* ReHf4 [I4/mmm], Hf and Re on each other's sites, charge: 0: ML-r2SCAN meta-GGA total energy change on exchanging the positions of two nearby atoms 1.83 eV
* Ag1 Ho5 Os4 [No. 123], single Ag ↔ Os site swap, charge: 0: ML-r2SCAN meta-GGA total energy change on exchanging the positions of two nearby atoms -0.09 eV
* S1 Sc2 Si1 [No. 63], single Sc ↔ Si site swap, charge: 0: ML-r2SCAN meta-GGA total energy change on exchanging the positions of two nearby atoms 5.13 eV
* Fe4 Ge1 Zr3 [No. 47], single Ge ↔ Zr site swap, charge: 0: ML-r2SCAN meta-GGA total energy change on exchanging the positions of two nearby atoms 0.96 eV
* C4 Nb1 Ta4 [No. 87], single Nb ↔ Ta site swap, charge: 0: ML-r2SCAN meta-GGA total energy change on exchanging the positions of two nearby atoms 0.15 eV
* Co1 Ge1 Nb4 [No. 124], single Co ↔ Ge site swap, charge: 0: ML-r2SCAN meta-GGA total energy change on exchanging the positions of two nearby atoms 0.05 eV
* Ag1 Au1 Sc1 Zn1 [No. 140], single Au ↔ Sc site swap, charge: 0: ML-r2SCAN meta-GGA total energy change on exchanging the positions of two nearby atoms 1.45 eV
* Sb1 Te1 [No. 62], single Te ↔ Sb site swap, charge: 0: ML-r2SCAN meta-GGA total energy change on exchanging the positions of two nearby atoms 0.70 eV
* Be1 Bi2 Ti6 [No. 189], single Be ↔ Bi site swap, charge: 0: ML-r2SCAN+rVV10 total energy change on exchanging the positions of two nearby atoms 1.66 eV
* C3H8CaNO7P [P21], P and Ca on each other's sites, charge: 0: ML-r2SCAN meta-GGA total energy change on exchanging the positions of two nearby atoms 5.19 eV
* Cr1 O9 Sr3 Ti2 [No. 164], single Ti ↔ Cr site swap, charge: 0: ML-r2SCAN meta-GGA total energy change on exchanging the positions of two nearby atoms 0.14 eV
* Ca1 Mg3 Nd5 [No. 193], single Mg ↔ Ca site swap, charge: 0: ML-r2SCAN meta-GGA total energy change on exchanging the positions of two nearby atoms 0.30 eV
* Ge3 Pb1 Te4 [No. 65], single Pb ↔ Ge site swap, charge: 0: ML-r2SCAN+rVV10 total energy change on exchanging the positions of two nearby atoms -0.07 eV
* ScNi2Si [R-3m], Ni and Si on each other's sites, charge: 0: ML-r2SCAN meta-GGA total energy change on exchanging the positions of two nearby atoms 1.65 eV
* Nb1 Sb3 Te3 Ti4 [No. 194], single Nb ↔ Te site swap, charge: 0: ML-r2SCAN meta-GGA total energy change on exchanging the positions of two nearby atoms 3.42 eV
* LiMnSc4Se8 [Cm], Mn and Sc on each other's sites, charge: 0: ML-r2SCAN meta-GGA total energy change on exchanging the positions of two nearby atoms -0.24 eV
* Ag2 F12 N8 Ti16 [No. 2], single Ti ↔ N site swap, charge: 0: ML-r2SCAN+rVV10 total energy change on exchanging the positions of two nearby atoms 4.89 eV
* Fe4 Ge1 Po1 [No. 8], single Ge ↔ Fe site swap, charge: 0: ML-r2SCAN meta-GGA total energy change on exchanging the positions of two nearby atoms 1.30 eV
* Ca21 Zn40 [No. 157], single Zn ↔ Ca site swap, charge: 0: ML-r2SCAN meta-GGA total energy change on exchanging the positions of two nearby atoms 1.08 eV
* Hf3 N6 Sc2 [No. 167], single Hf ↔ N site swap, charge: 0: ML-r2SCAN meta-GGA total energy change on exchanging the positions of two nearby atoms 10.40 eV
* O7 Sc2 Si2 [No. 92], single Si ↔ Sc site swap, charge: 0: ML-r2SCAN meta-GGA total energy change on exchanging the positions of two nearby atoms 3.92 eV
* MgCo2Al [P4/mmm], Co and Al on each other's sites, charge: 0: ML-r2SCAN meta-GGA total energy change on exchanging the positions of two nearby atoms 0.81 eV
* La2 O10 Rb12 S1 Zn2 [No. 14], single La ↔ S site swap, charge: 0: ML-r2SCAN meta-GGA total energy change on exchanging the positions of two nearby atoms 5.01 eV
* C2H6ClCuSe7 [P21/c], Cl and Se on each other's sites, charge: 0: ML-r2SCAN+rVV10 total energy change on exchanging the positions of two nearby atoms 1.05 eV